Estimated by a model fitted to DFT

Zr$_3$AlN(010) (Cmcm) covered by HfN(100) (Fm$\bar{3}$m) by estimated r2SCAN+rVV10 => work of interfacial separation 2.69 J m-2
AgCd$_2$GaS$_4$(100) (Pmn2$_1$) covered by PdGa(100) (P2$_1$3) by estimated r2SCAN+rVV10 (remark: this method failed a lab check: work of separation) => work of interfacial separation 1.25 J m-2
K$_2$HgO$_2$(001) (I4/mmm) covered by CuBr(110) (F$\bar{4}$3m) by estimated r2SCAN+rVV10 => work of interfacial separation 0.25 J m-2
Dy$_2$O$_2$Te(103) (I4/mmm) covered by NiGe(101) (Pnma) by estimated r2SCAN+rVV10 (remark: this method failed a lab check: work of separation) => work of interfacial separation 1.25 J m-2
K$_2$PdCl$_4$(201) (P4/mmm) covered by Cs$_2$TeCl$_6$(110) (Fm$\bar{3}$m) by estimated r2SCAN+rVV10 => work of interfacial separation 0.33 J m-2
TbMg(111) (Pm$\bar{3}$m) covered by ZrPtGe(100) (Pnma) by estimated r2SCAN+rVV10 => work of interfacial separation 2.8 J m-2
P21/m TaSe3(001) on Cmcm ScGe(010) by estimated r2SCAN+rVV10 => work of interfacial separation 1.39 J m-2
Li$_2$PdO$_2$(001) (Immm) covered by Bi$_2$Ru$_2$O$_7$(111) (Fd$\bar{3}$m) by estimated r2SCAN+rVV10 (remark: this method failed a lab check: work of separation) => work of interfacial separation 0.97 J m-2
P-3m1 Hf2N2S(0001) on R-3m GeSb2Te4(0001) by estimated r2SCAN+rVV10 => work of interfacial separation 0.35 J m-2
Ag(111)/Ti-terminated CaTiO$_3$(010) (orthorhombic perovskite type) interface by estimated r2SCAN+rVV10 (remark: this method failed a lab check: a work of adhesion's change between two substrates) => work of separation (WoS) 0.8 J m-2
GeO$_2$(100) (P4$_2$/mnm) covered by Li$_3$P(0001) (P6$_3$/mmc) by estimated r2SCAN+rVV10 => work of interfacial separation 0.75 J m-2
Co$_2$MnSn(111) (Fm$\bar{3}$m) covered by Y$_3$Ge$_5$(010) (Fdd2) by estimated r2SCAN+rVV10 => work of interfacial separation 3.24 J m-2
Cmc21 Si2N2O(110) on Pnma Ca2Ge(001) by estimated r2SCAN+rVV10 => work of interfacial separation 2.01 J m-2
F-43m AlP(100) on I4/mmm Sr4As2O(001) by estimated r2SCAN+rVV10 => work of interfacial separation 1.44 J m-2
Cu$_2$MgSiS$_4$(110) (Pmn2$_1$) covered by TaB(010) (Cmcm) by estimated r2SCAN+rVV10 (remark: this method failed a lab check: work of separation) => work of interfacial separation 2.14 J m-2
Be(0001)/BaSO$_4$(100) (baryte type) interface by estimated r2SCAN+rVV10 (remark: this method failed a lab check: a work of adhesion's change between two substrates) => work of separation (WoS) 0.54 J m-2
HfRu(100) (Pm$\bar{3}$m) covered by Ti$_9$Se$_2$(010) (Pbam) by estimated r2SCAN+rVV10 => work of interfacial separation 3.7 J m-2
Al(001)/TiSi(110) (FeB type) interface by estimated r2SCAN+rVV10 (remark: this method has passed no lab check, and failed one on pairs that react) => work of separation (WoS) 2.21 J m-2
MoS$_2$(0001) (P6$_3$/mmc) covered by Ti$_3$Al(20$\bar{2}$1) (P6$_3$/mmc) by estimated r2SCAN+rVV10 (remark: this method failed a lab check: work of separation) => work of interfacial separation 1.94 J m-2
P63/mmc Cd(0001) on P63mc CdSe(0001)A by estimated r2SCAN+rVV10 (remark: this method failed a lab check: work of separation) => work of interfacial separation 0.54 J m-2
Ti(0001) on B-ended ScB2(11−21) (aluminium diboride structure) by estimated r2SCAN+rVV10 (remark: this method has passed no lab check, and failed one on pairs that react) => work of separation (WoS) 5.29 J m-2
ScAlN$_2$(100) (Pmc2$_1$) [wurtzite (11-20)] covered by FeAs$_2$(010) (Pnnm) by estimated r2SCAN+rVV10 => work of interfacial separation 1.53 J m-2
Pn-3m Cu2O(110) on I41/amd ScVO4(100) by estimated r2SCAN+rVV10 => work of interfacial separation 0.99 J m-2
NbTe$_4$(111) (P4/mcc) covered by YB$_{12}$(111) (Fm$\bar{3}$m) by estimated r2SCAN+rVV10 => work of interfacial separation 1.54 J m-2